Machine-learning estimates, not calculations

baddeleyite-type hafnia, Mn-Ni pair (Mn_{Hf}–Ni_{i}) / ML-predicted DFT-HSE06 (remark: shallow levels aren't counted) / transition level ε(+4/+3) measured down from the CBM: 5.41 eV
4H-silicon carbide, Mg-Ni pair (Mg_{Si}–Ni_{i}) / ML-predicted DFT-HSE06 / E_bind (isolated defects minus complex) for (Mg_{Si}-Ni_{i})′′ from Mg_{Si}′′ + Ni_{i}×: 0.6 eV
zinc blende indium(III) phosphide (space group F-43m), As-F pair (As_{In}–F_{P}) / ML-estimated DFT-HSE06 / E_bind (isolated defects minus complex) for (As_{In}-F_{P})× from As_{In}× + F_{P}×: 1.53 eV
diamond cubic silicon (space group Fd-3m), Al-Au pair (Al_{Si}–Au_{Si}) / ML-DFT-HSE06 / E_bind (isolated defects minus complex) for neutral defects: 1.33 eV
wurtzite gallium(III) nitride (space group P6_3mc), Cu-Ga pair (Cu_{Ga}–Ga_{i}) / estimated DFT-HSE06 (remark: shallow levels aren't counted) / transition level ε(+2/+1) measured from the VBM: 0.06 eV
α-aluminum oxide, Ta-Ti pair (Ta_{Al}–Ti_{Al}) / estimated DFT-HSE06 (remark: shallow levels aren't counted) / transition level ε(+2/+1) measured from the VBM: 4.23 eV
alpha-quartz silicon dioxide, Li-Li pair (Li_{i}–Li_{i}) / ML-estimated DFT-HSE06 / E_bind (isolated defects minus complex) for (Li_{i}-Li_{i})× from Li_{i}′ + Li_{i}•: 2.42 eV
zinc blende gallium(III) arsenide (space group F-43m), Ta_{i} migration, 1+ charge state / ML-predicted DFT-HSE06 / migration barrier: 1.64 eV
rutile titania (space group P4_2/mnm), As-Re pair (As_{O}–Re_{Ti}) / ML-DFT-HSE06 / E_bind (isolated defects minus complex) for (As_{O}-Re_{Ti})•••• from As_{O}• + Re_{Ti}•••: 0.4 eV
cubic BAs (space group F-43m), zinc replacing boron adjacent to calcium replacing boron / ML-DFT-HSE06 / E_bind (isolated defects minus complex) for (Ca_{B}-Zn_{B})′ from Ca_{B}× + Zn_{B}′: 0.17 eV
germanium-I, Mg-O pair (Mg_{Ge}–O_{i}) / ML-estimated DFT-HSE06 / E_bind (isolated defects minus complex) for E_F at the VBM: 0.51 eV
zinc blende ZnS (space group F-43m), Si-Si pair (Si_{Zn}–Si_{Zn}) / surrogate DFT-HSE06 / E_bind (isolated defects minus complex) for (Si_{Zn}-Si_{Zn})× from Si_{Zn}× + Si_{Zn}×: 0.48 eV
wurtzite AlN (space group P63mc), B on Al's site next to Se on N's site / ML-DFT-HSE06 (remark: shallow levels aren't counted) / transition level ε(+1/0) measured from the VBM: 5.13 eV
beta-Ga2O3 (space group C2/m), Sc on Ga's site next to Y on Ga's site / ML-DFT-HSE06 / E_bind (isolated defects minus complex) for (Sc_{Ga}-Y_{Ga})× from Sc_{Ga}× + Y_{Ga}×: 0.05 eV
monoclinic ZrO2 (space group P21/c), Ge on Zr's site next to Si on Zr's site / estimated DFT-HSE06 (remark: shallow levels aren't counted) / transition level ε(-3/-4) measured down from the CBM: 0.01 eV